Rough figures, taken from calculations and perturbed at random

[approximate HSE06] baddeleyite-type HfO2, In substitutional on Hf next to an O vacancy defect (In_Hf–Vac_O): transition level above valence band (+1/-1) = 3.37 eV
[approximate HSE06] HfSiO4 in I4_1/amd, no. 141, Al substitutional on Si next to a B substitutional on Si (Al_Si–B_Si) (remark: Al_Si–B_Si can rearrange into a lower defect): binding energy (positive if they attract) (Al_Si(-1) + B_Si(0) → Al_Si–B_Si(-1)) = 0.23 eV
[approximate HSE06] 4H-SiC in P6_3mc, no. 186, antisite Si on the C sublattice next to a vanadium substitutional on Si: binding energy (positive if they attract) (Si_C(0) + vanadium_Si(+1) → Si_C–vanadium_Si(+1)) = 1.13 eV
[approximate HSE06] corundum Al2O3 in R-3c, no. 167, Si hopping between interstitial positions, q=+4 (remark: r2SCAN's barrier changed by +0.51 eV from the smaller supercell to the larger, so it may not be converged in the cell's size): migration barrier (in all three dimensions) = 3.26 eV